| compound | symmetry | case | method | remark | result |
|---|---|---|---|---|---|
| TiMoMnRu$_3$Ga$_2$ | Cmme | (001) facet | ML-DFT-PBEsol | - | specific surface energy 2.58 J/m2 |
| antiferroelectric PbZrO$_3$ | - | Si$_\text{O}$ center | an ML model of the study of a defect (r2SCAN, against HSE06's band edges) | further charges may be stable | E$_{form}$ (mid-gap Fermi level, growth conditions favoring the defect) 5.17 eV |
| CaF2 | Pa-3 | (100) surface, from the bulk band edges | ML-DFT-r2SCAN | - | valence band maximum below the vacuum level 8.27 eV |
| β-Al0.25In0.25Ga1.5O3/β-Al1.25Ga0.75O3 on β-Al1.5Ga0.5O3(−201) | - | - | an ML model of a dielectric-dependent hybrid + SOC | this method failed a lab check | valence band offset E$_v$(first layer) − E$_v$(second layer) 0.50 eV |